MgBeSe2 in Pna21 by ML-r2SCAN meta-GGA => average speed of sound 3.2 km/s
BaRuInP in P4/nmm, no. 129 by ML-r2SCAN meta-GGA => absorptive part ε_2 of the complex permittivity for 633 nm light 10
Tl2O2(CN2) in P-3m1, no. 164, (01-11) slab by ML-r2SCAN meta-GGA => estimated forbidden gap width at the crystal surface 2.1 eV
Ba2Nb3F9 in C2/m, no. 12 by ML-r2SCAN meta-GGA => atomic volume 17 Å³ per atom
La2VIr4Si3 in P-4m2, no. 115 by ML-r2SCAN meta-GGA => plasmonic FOM (−Re ε/Im ε) at 633 nm 0.0
ordered SrI0.5Br1.125Cl0.375 in P-1, no. 2 by ML-r2SCAN+rVV10 shifted to the HSE06 gap => lowest photon energy with direct absorption coefficient α_dir ≥ 1 μm⁻¹ 5.5 eV
Sc8Tl2Sn3BiRuAu4 in Cm, no. 8 by ML-r2SCAN meta-GGA => lowest-energy plasmon 13 eV
a-Ge4Sn68Se28 by ML-r2SCAN+rVV10 (remark: a learned potential made the glass) => mean number of nearest neighbours 3